Crystal	Space group	Theory	Estimated least direct gap [eV]
tetragonal potassium monosilicide	I41/acd	ML-DFT-r2SCAN	1.6
trigonal rubidium cadmium zinc fluoride Rb3CdZn2F9	P-3m1	ML-DFT-r2SCAN	4.6
monoclinic cesium cerium lithium selenide Cs2CeLi2Se4	C2/m	ML-DFT-HSE06	1.9
orthorhombic Ba3AlHO4	Pnma	ML-DFT-r2SCAN	4.5